Surrogate-model predictions

4H-silicon carbide in #186, P(C)–Se(C) center / ML-predicted HSE06 (remark: shallow levels aren't counted) / transition level below conduction band (+3/+2) 1.05 eV
monoclinic hafnia, Ti(Hf)–W(Hf) center / surrogate HSE06 / binding energy (positive if they attract) (Ti_Hf(0) + W_Hf(0) → Ti_Hf–W_Hf(0)) 0.12 eV
alpha-Al2O3 in R-3c, As on O's site next to N on O's site / surrogate HSE06 / binding energy (positive if they attract) (As_O(+1) + N_O(0) → As_O–N_O(+1)) 1.86 eV
diamond cubic silicon in #227, P(Si)–Pd(Si) center / ML-HSE06 / binding energy (positive if they attract) (Fermi level at the conduction band's bottom) 0.98 eV